Neither calculated nor measured, every value below is a machine-learned model's estimate of what the named method would find. Some random noise has been added.

This section concerns a S–Fe defect pair (S_O–Feᵢ) in MgO (Fm3̄m, #225), whose E_b for neutral defects (isolated defects minus complex) in estimated HSE06 hybrid DFT is 1.22 eV.
The estimated HSE06 hybrid DFT prediction for the association energy for neutral pair from neutral constituents (> 0 is attractive) of the Li–Ti complex (Li_Si–Ti_Si) in diamond cubic silicon (Fd-3m) is 2.77 eV.
The estimated HSE06 hybrid DFT result for the E_bind (positive means attraction) for neutral pair from neutral constituents of a complex of substitutional Be and W at an interstitial site in α-Ge is 2.0 eV.
Estimated r2SCAN+rVV10 puts the work of separation after relaxation for the Cu(001)/ZnO(10-10) boundary decorated with 7.0e14 atoms/cm² of Cl (remark: this method failed a lab check: a work of adhesion's change between two substrates) at 0.5 J/m2.
Here the E_b (neutral defects, energy released on pairing) for Zr on Si's site next to interstitial Pd in zinc-blende SiGe (F-43m, an ordered alloy) is given by estimated HSE06 hybrid DFT as about 1.31 eV.
According to estimated HSE06 hybrid DFT, the association energy for neutral pair from neutral constituents (positive if bound) for Cr_B-Mn_B in cubic BN (F-43m) equals 0.2 eV.
Density functional theory with estimated HSE06 hybrid DFT puts the sequential binding energy (energy with which the preformed neutral cluster holds one further neutral interstitial) for the Ag_i defect held at a cluster of four Al substituted next to a vacancy in diamond-cubic germanium at about 2.7 eV.
Property: binding energy (positive if they attract) (between neutral defects); system: a complex of an interstitial vanadium atom and a N atom occupying an O lattice site in rhombohedral perovskite LaAlO<sub>3</sub>; estimated HSE06 hybrid DFT value: about 3.8 eV.
The estimated HSE06 hybrid DFT functional places the Eb for neutral pair from neutral constituents (energy released on pairing) for C on Si's site next to Pd on Si's site in zinc-blende SiGe (F-43m, an ordered alloy) at 0.3 eV.
In the case of Co at an interstitial site at the junction of V3Si and Si(110) (remark: an idealized interface), the best-site segregation energy (interface minus semiconductor interior) from estimated r2SCAN meta-GGA is about -2.0 eV.
At the estimated HSE06 hybrid DFT level, the pairing energy for neutral defects (positive if bound) for the Ruᵢ–C_O complex in tetragonal HfSiO₄ (I4₁/amd) is 5.2 eV.
[estimated HSE06 hybrid DFT] The Eb (positive if bound) for neutral defects for the Ge-S pair (Ge_{B}–S_{N}) in h-BN is 3.00 eV.
